Estimated by a model fitted to DFT

1. HfO2 (Pca21), Sr on Hf's site next to W on Hf's site: ML-estimated hybrid DFT (HSE06) (remark: shallow levels aren't counted) (2−/3−) charge transition level above the VBM 5.12 eV